Neither calculated nor measured, every value below is a machine-learned model's estimate of what the named method would find. Some random noise has been added.

Q: What is the ML-predicted DFT-HSE06 pair binding energy for neutral pair from neutral constituents (positive = bound) for the Pd(i)–Sb(Ge) pair in Ge? A: 0.51 eV.
The interfacial work of separation (both surfaces relaxed, impurity retained by the one that binds it more strongly) obtained with ML-predicted r²SCAN+rVV10 for the Rh (001)/MoN (101̄1) interface after the addition of O at 0.17 monolayer coverage (remark: this method has passed no lab check, and failed one on pairs that react) is 3.1 J m-2.
ML-predicted DFT-HSE06 predicts the pair binding energy (> 0 is attractive) for neutral defects for interstitial Na next to interstitial Zn in zinc-blende SiGe (F-43m, an ordered alloy) to be 1.1 eV.
The predicted best-site segregation energy (interface minus semiconductor interior) for substitutional Sn on the Si site placed at the NbH₂-on-Si (110) interface (remark: an idealized interface), using ML-predicted DFT-r2SCAN, is -0.2 eV.
In the case of a defect pair of a lithium atom occupying a germanium lattice site and a tin atom occupying a silicon lattice site (Li_Ge–Sn_Si) in zinc-blende Si₀.₅Ge₀.₅ (an ordered alloy), the Eb (neutral defects, positive if bound) from ML-predicted DFT-HSE06 is 1.0 eV.
In the case of Os (0001) bonded to VB (111) with a sheet density of 6.7e14 F atoms per cm² in between (remark: not checked against measurements), the film-substrate work of separation (including relaxation, with the impurity remaining on the surface where it is more stable) from ML-predicted DFT-r2SCAN is 0.5 J m-2.
With exchange and correlation described by ML-predicted DFT-HSE06, the total binding energy (energy released on assembling the neutral cluster from isolated neutral defects) for a vacancy decorated with two As and one Bi on adjacent substitutional sites in α-Ge is 5.0 eV.
Note on Fe (110) on Zr-ended ZrB₂ (0001) with F impurities at 3.8e14 cm⁻² where the two meet (remark: not checked against measurements): relaxed film-substrate work of separation with ML-predicted DFT-r2SCAN is about 2.5 J m-2.
Density functional theory with ML-predicted DFT-r2SCAN puts the segregation energy per atom (most stable interface position minus a position inside the semiconductor) for ErSi on Si (110) with B substituting for Si at the interface (remark: an idealized interface) at -1.1 eV.
Based on ML-predicted r²SCAN+rVV10, the work of adhesion (energy per area to part the interface into relaxed surfaces, leaving the impurity where the energy is lower) for Ga (010)/WSi₂ (001) with 2.2e14 atoms/cm² of F between film and substrate (remark: this method has passed no lab check, and failed one on pairs that react) is estimated at about 1.9 J m-2.
Using ML-predicted r²SCAN+rVV10, we find that the relaxed adhesion energy (work per area to split the interface, minimized over which surface keeps the impurity) for Au (111) bonded to MoC (101̄0) with B at 5.6 atoms per nm² in between (remark: this method has passed no lab check, and failed one on pairs that react) is 1.7 J m-2.
For the relaxed adhesion energy (work per area to split the interface, minimized over which surface keeps the impurity) of an overlayer of TiN (001) on RuSi (110) with Mg impurities at 1.3e15 cm⁻² at the buried interface (remark: this method has passed no lab check, and failed one on pairs that react), ML-predicted r²SCAN+rVV10 yields 1.6 J m-2.
